Rough figures, taken from calculations and perturbed at random

formula	space group	system	theory	remark	result
wurtzite GaN	P63mc	C on Ga's site next to Sc on Ga's site	approximate DFT-HSE06	-	complex binding energy (energy released on pairing) for neutral pair from neutral constituents 0.58 eV
4H-SiC	No. 186	H$_\text{i}$-V$_\text{Si}$ associate	approximate DFT-HSE06	v_Si–H_i can rearrange into a lower defect; v_Si can rearrange into a lower defect	complex binding energy (energy released on pairing) for V$_\text{Si}^{2-}$ + H$_\text{i}^{1-}$ -> (V$_\text{Si}$-H$_\text{i}$)$^{3-}$ 3.72 eV
2H-MoS$_{2}$	No. 194	Re$_\text{Mo}$-F$_\text{S}$ associate	approximate DFT-HSE06	the donor level of Re_Mo is probably too deep	complex binding energy (energy released on pairing) for F$_\text{S}^{0}$ + Re$_\text{Mo}^{0}$ -> (F$_\text{S}$-Re$_\text{Mo}$)$^{0}$ 0.73 eV
C	No. 227	O$_\text{C}$-Mg$_\text{C}$ associate	approximate DFT-HSE06	-	complex binding energy (energy released on pairing) for Mg$_\text{C}^{1-}$ + O$_\text{C}^{0}$ -> (Mg$_\text{C}$-O$_\text{C}$)$^{1-}$ 5.72 eV
m-HfO$_{2}$	-	H$_\text{i}$-C$_\text{O}$ associate	approximate DFT-HSE06	C_O–H_i(+7) may not be converged; the host may rearrange around C_O(+6); C_O(+6) may not be converged	complex binding energy (energy released on pairing) for C$_\text{O}^{6+}$ + H$_\text{i}^{1+}$ -> (C$_\text{O}$-H$_\text{i}$)$^{7+}$ -1.82 eV
quartz (SiO$_{2}$)	No. 154	P$_\text{Si}$-As$_\text{Si}$ associate	approximate DFT-HSE06	the host may rearrange around As_Si–P_Si(-2)	complex binding energy (energy released on pairing) for E$_{F}$ at the CBM 0.76 eV
h-BN	P63/mmc	C on N's site next to O on N's site	approximate DFT-HSE06	-	complex binding energy (energy released on pairing) for C$_\text{N}^{0}$ + O$_\text{N}^{1+}$ -> (C$_\text{N}$-O$_\text{N}$)$^{1+}$ -0.45 eV
GaAs	-	V$_\text{Ga}$-S$_\text{As}$ associate	approximate DFT-HSE06	v_Ga can rearrange into a lower defect	complex binding energy (energy released on pairing) for S$_\text{As}^{1+}$ + V$_\text{Ga}^{3-}$ -> (S$_\text{As}$-V$_\text{Ga}$)$^{2-}$ 1.31 eV
beta-Ga2O3	C2/m	interstitial H next to interstitial O	approximate DFT-HSE06	-	complex binding energy (energy released on pairing) for H$_\text{i}^{1+}$ + O$_\text{i}^{0}$ -> (H$_\text{i}$-O$_\text{i}$)$^{1+}$ 0.28 eV
ZnO	-	Cl$_\text{O}$-Ag$_\text{Zn}$ associate	approximate DFT-HSE06	-	complex binding energy (energy released on pairing) for E$_{F}$ at the CBM 0.37 eV
α-Al2O3	R-3c	Y on Al's site next to a vacancy of O	approximate DFT-HSE06	-	complex binding energy (energy released on pairing) for Y$_\text{Al}^{0}$ + V$_\text{O}^{1+}$ -> (Y$_\text{Al}$-V$_\text{O}$)$^{1+}$ 1.45 eV
alpha-quartz GeO$_{2}$	-	H$_\text{i}$-V$_\text{Ge}$ associate	approximate DFT-HSE06	v_Ge–H_i can rearrange into a lower defect; v_Ge can rearrange into a lower defect	complex binding energy (energy released on pairing) for V$_\text{Ge}^{1-}$ + H$_\text{i}^{1+}$ -> (V$_\text{Ge}$-H$_\text{i}$)$^{0}$ 3.34 eV
rhombohedral AlLaO$_{3}$	-	N$_\text{O}$-Mg$_\text{Al}$ associate	approximate DFT-HSE06	-	complex binding energy (energy released on pairing) for Mg$_\text{Al}^{1-}$ + N$_\text{O}^{0}$ -> (Mg$_\text{Al}$-N$_\text{O}$)$^{1-}$ -0.02 eV
monoclinic ZrO2	P21/c	Ga on Zr's site next to Sr on Zr's site	approximate DFT-HSE06	the host may rearrange around Ga_Zr–Sr_Zr(-1); the host may rearrange around Sr_Zr(0)	complex binding energy (energy released on pairing) for Ga$_\text{Zr}^{1-}$ + Sr$_\text{Zr}^{0}$ -> (Ga$_\text{Zr}$-Sr$_\text{Zr}$)$^{1-}$ 1.6 eV
α-SnO	-	K$_\text{Sn}$-In$_\text{Sn}$ associate	approximate DFT-HSE06	-	complex binding energy (energy released on pairing) for In$_\text{Sn}^{1-}$ + K$_\text{Sn}^{1-}$ -> (In$_\text{Sn}$-K$_\text{Sn}$)$^{2-}$ -0.2 eV
A-type La$_{2}$O$_{3}$	-	Al$_\text{La}$-Al$_\text{La}$ associate	approximate DFT-HSE06	-	complex binding energy (energy released on pairing) for Al$_\text{La}^{0}$ + Al$_\text{La}^{1+}$ -> (Al$_\text{La}$-Al$_\text{La}$)$^{1+}$ 0.55 eV
AlN	-	V$_\text{Al}$-Mg$_\text{Al}$ associate	approximate DFT-HSE06	Mg_Al–v_Al can rearrange into a lower defect; v_Al can rearrange into a lower defect	complex binding energy (energy released on pairing) for neutral pair from neutral constituents 0.57 eV
Ge	-	C$_\text{Ge}$-As$_\text{Ge}$ associate	approximate DFT-HSE06	-	complex binding energy (energy released on pairing) for As$_\text{Ge}^{1+}$ + C$_\text{Ge}^{0}$ + e⁻ -> (As$_\text{Ge}$-C$_\text{Ge}$)$^{0}$ 0 eV
Si	-	C$_\text{Si}$-B$_\text{Si}$ associate	approximate DFT-HSE06	-	complex binding energy (energy released on pairing) for neutral pair from neutral constituents -0.79 eV
anatase (TiO$_{2}$)	-	N$_\text{O}$-N$_\text{O}$ associate	approximate DFT-HSE06	a level of N_O–N_O may be missing	complex binding energy (energy released on pairing) for E$_{F}$ at midgap 2.31 eV
zinc-blende InP	F-43m	Be on In's site next to Cd on In's site	approximate DFT-HSE06	the host may rearrange around Be_In–Cd_In(0)	complex binding energy (energy released on pairing) for Be$_\text{In}^{1-}$ + Cd$_\text{In}^{1-}$ + 2 h⁺ -> (Be$_\text{In}$-Cd$_\text{In}$)$^{0}$ 0.47 eV
Si2N2O	Cmc21	vacancy of Si next to interstitial H	approximate DFT-HSE06	the host may rearrange around v_Si(-2); v_Si can rearrange into a lower defect	complex binding energy (energy released on pairing) for E$_{F}$ at midgap 3.23 eV
rutile SnO2	P42/mnm	Nb on Sn's site next to Sb on Sn's site	approximate DFT-HSE06	-	complex binding energy (energy released on pairing) for E$_{F}$ at the CBM -0.27 eV
cubic Sc$_{2}$O$_{3}$	-	V$_\text{O}$-V$_\text{O}$ associate	approximate DFT-HSE06	-	complex binding energy (energy released on pairing) for V$_\text{O}^{0}$ + V$_\text{O}^{1+}$ -> (V$_\text{O}$-V$_\text{O}$)$^{1+}$ -0.09 eV
α-BeO	-	H$_\text{i}$-B$_\text{Be}$ associate	approximate DFT-HSE06	-	complex binding energy (energy released on pairing) for B$_\text{Be}^{1+}$ + H$_\text{i}^{1-}$ -> (B$_\text{Be}$-H$_\text{i}$)$^{0}$ 1.88 eV
zinc-blende CdTe	F-43m	vacancy of Cd next to interstitial H	approximate DFT-HSE06	-	complex binding energy (energy released on pairing) for neutral pair from neutral constituents 1.84 eV
cubic BAs	-	V$_\text{B}$-V$_\text{As}$ associate	approximate DFT-HSE06	v_As–v_B(-2) can rearrange into a lower defect; v_As–v_B can rearrange into a lower defect; v_As(-1) can rearrange into a lower defect	complex binding energy (energy released on pairing) for V$_\text{As}^{1-}$ + V$_\text{B}^{1-}$ -> (V$_\text{As}$-V$_\text{B}$)$^{2-}$ 2.64 eV
2H-WS$_{2}$	-	V$_\text{W}$-Ta$_\text{W}$ associate	approximate DFT-HSE06	-	complex binding energy (energy released on pairing) for Ta$_\text{W}^{1-}$ + V$_\text{W}^{0}$ -> (Ta$_\text{W}$-V$_\text{W}$)$^{1-}$ 0.34 eV
hafnon (HfSiO$_{4}$)	-	H$_\text{i}$-F$_\text{O}$ associate	approximate DFT-HSE06	some electrons of F_O–H_i(-4) may be the host's own; the host may rearrange around F_O(-1)	complex binding energy (energy released on pairing) for F$_\text{O}^{1-}$ + H$_\text{i}^{1-}$ + 2 e⁻ -> (F$_\text{O}$-H$_\text{i}$)$^{4-}$ 0.56 eV
2H-WSe2	P63/mmc	Cl on Se's site next to interstitial H	approximate DFT-HSE06	-	complex binding energy (energy released on pairing) for Cl$_\text{Se}^{0}$ + H$_\text{i}^{0}$ -> (Cl$_\text{Se}$-H$_\text{i}$)$^{0}$ 0.79 eV
β-Si$_{3}$N$_{4}$	-	V$_\text{N}$-Ge$_\text{Si}$ associate	approximate DFT-HSE06	-	complex binding energy (energy released on pairing) for Ge$_\text{Si}^{0}$ + V$_\text{N}^{0}$ -> (Ge$_\text{Si}$-V$_\text{N}$)$^{0}$ 1.42 eV
ordered Hf$_{0.5}$Zr$_{0.5}$O$_{2}$	No. 7	Y$_\text{Zr}$-F$_\text{O}$ associate, an ordered alloy	approximate DFT-HSE06	-	complex binding energy (energy released on pairing) for F$_\text{O}^{1+}$ + Y$_\text{Zr}^{1-}$ -> (F$_\text{O}$-Y$_\text{Zr}$)$^{0}$ 0.18 eV